Estimates, from a fitted model

Columns: ML-estimated volume per atom [Å³/atom]; ML-estimated energy of formation [eV/atom]
Ga1.65Cu0.7Se2.3 = 23 -0.64
In2NiSb = 21 -0.20
LaKFeO3 (C2/m) = 15.4 -2.52
ReKBr4 = 33 -1.02
ZnTeWH5N (Pbca) = 13.7 -0.19
Os2LuO6 = 11.7 -1.86
Co7K4P6O24 (Cm) = 13.7 -2.19
CuK2H4S2O10 = 11.6 -1.53